Machine-learning estimates, not calculations

Calculations on the first-neighbour pair formed by In at a site normally held by W and the Zr_W substitutional defect in tungstenite (WS2) in P63/mmc with estimated HSE06 yield a reaction energy gain for In_W(-2) + Zr_W(-2) → In_W–Zr_W(-4) of -1.81 eV. With ML-estimated HSE06, we obtain for the Co_i-Co_i pair in diamond cubic Si in Fd-3m a binding energy (Fermi level at mid-gap) of -0.26 eV. With ML-HSE06, we obtain for the C_i-Li_i complex in C in Fd-3m a pair binding energy (C_i(-1) + Li_i(+1) → C_i–Li_i(0)) of 4.21 eV. With ML-estimated HSE06, we obtain for Mg on W's site next to Ta on W's site in bulk 2H-WSe2 a fixed-charge binding energy for Mg_W(-3) + Ta_W(-1) → Mg_W–Ta_W(-4) of -1.31 eV. Calculations on cadmium in place of one zinc atom paired with sulfur at an oxygen site in zincite (ZnO) with ML-estimated HSE06 yield a binding energy with pair and constituents neutral of -0.04 eV. Calculations on Ge on Si's site next to Sr on Si's site in α-quartz SiO2 with ML-HSE06 yield an energy gain upon Ge_Si(0) + Sr_Si(-1) → Ge_Si–Sr_Si(-1) of 0.22 eV. Calculations on substitutional Al on the Ge site adjacent to the O_i defect in SiGe, ordered as zinc blende (the real alloy is random) with ML-HSE06 yield a binding energy (positive if they attract) (between neutral defects) of 0.54 eV. Calculations on a complex of interstitial vanadium and interstitial Cr in Cu2O in Pn-3m with ML-predicted HSE06 hybrid DFT yield an Eb (positive if bound) for Cr_i^× + vanadium_i^• → (Cr_i–vanadium_i)^• of 0.95 eV.